Estimates, from a fitted model

# ML-estimated volume per atom [Å³]; ML-estimated thermal conductivity [W/(cm K)]; ML-estimated formation enthalpy [eV/atom]; ML-estimated characteristic Debye temperature [K]; ML-estimated melting point [kelvin]
Eu2CrCoO6: 11.33 0.0341 -2.7 420 1774
SrOs0.05Ru0.95O3 [Pnma]: 12.11 0.055 -2.0 400 1841
BaFeGe0.4O10Si3.6: 14.17 0.0218 -2.9 430 1583
SnH3I2N2Cl4: 23.4 0.0077 -0.41 150 371
VH9N2S4 [P21/c]: 12.59 0.0183 -0.39 280 551
Lu0.99Ce0.01In3: 23.5 0.62 -0.44 170 1283
LaH5C5S2ClO9 [P-1]: 12.65 0.0158 -1.2 290 583
Na2SbCu: 24.5 0.0172 -0.33 240 898